{"formula": "amorphous Sb83Sr17 oxynitride with 8% N", "xc": "ML-DFT (r2SCAN)", "remark": "a learned potential made the glass", "formation energy E_f [eV/atom]": -1.79}
{"formula": "amorphous S-Ga-As-Ge (21 at.% Ga, 8 at.% As and 5 at.% Ge, balance S)", "xc": "ML-r2SCAN+D3", "remark": "a learned potential made the glass", "formation energy E_f [eV/atom]": -0.38}